Crystal  Space group  System  Theory  Result
monoclinic Pb₃S₂Cl₂  C2/m, monoclinic  -  ML-DD-r²SCANH with spin-orbit coupling  excess of the least direct gap over the band gap by DD-r2SCANH 0.052 eV
Sr3ZrTh2P6  C2/m  -  ML-r²SCAN+rVV10  electron density of states mass 0.69 m_e
monoclinic Rb₃Mn₂S₄  C2/c, monoclinic  -  ML-r²SCAN+rVV10  lowest plasmon 1.2 eV
monoclinic InSb₃Se₆  P2₁/m, monoclinic  -  ML-r²SCAN+rVV10  density 5.62 g/cm³
rhombohedral NiAuO₂  R3̄m, rhombohedral  -  ML-r²SCAN+U  magnetisation 0.294 T
monoclinic LaAl₅O₉  P2₁/c, monoclinic  -  ML-r²SCAN  highest phonon frequency 954 cm-1
P21/c Ca3WO6(010) on Pnma Sr3SiO(001), fit 2  -  -  ML-r²SCAN+rVV10  shortest distance across 2.32 Å
orthorhombic La₃SrRh₂  Pmc2₁, orthorhombic  -  ML-r²SCAN  volume 29.8 Å³ per atom
SrGa2Te4  C2/m  -  ML-r²SCAN  electron polaron mass 0.256 m_e
triclinic MgGaInTe₃Se  P1, triclinic  calculated at 300 K  ML-r²SCAN+rVV10  four phonon percent of heat carrying phonons scattering 9.7
orthorhombic Mn₂RhPt₅  Pbam, orthorhombic  -  ML-r²SCAN  states at the Fermi level 0.75 per eV per atom
C10H12Cs2N16  P21/c  -  ML-r²SCAN + SOC  conduction spin splitting 0.0 meV
trigonal TlTiIO₆  P3̄1c, trigonal  -  ML-r²SCAN  distance to the next conduction band 0.22 eV
Si2SnHg2Te2Se2  P3m1  -  ML-r²SCAN+rVV10 and r²SCAN  largest clamped film e31f 0.50 C/m²
tetragonal Zr₂Pd₂AlBi  I4̄2d, tetragonal  -  ML-r²SCAN  largest longitudinal d 0.8 pC/N
SbAsSeS2  P21  -  ML-r²SCAN+rVV10  transverse sound speed 1.56 km/s